Machine-learning estimates, not calculations

* cubic YbPd(111) deposited on trigonal TiSe2(0001): ML-estimated r2SCAN+rVV10 interfacial work of separation 1.62 J/m^2
* P63/mmc NiSb(10-10) on P6/mmm FeSn(20-21): ML-estimated r2SCAN+rVV10 interfacial work of separation 1.59 J/m^2
* cubic LaNi2(100) deposited on orthorhombic FeAs2(101): ML-estimated r2SCAN+rVV10 (remark: this method failed a lab check: work of separation) interfacial work of separation 2.64 J/m^2
* tetragonal TiAl(101) deposited on orthorhombic Ag5SbS4(110): ML-estimated r2SCAN+rVV10 (remark: this method failed a lab check: work of separation) interfacial work of separation 2.37 J/m^2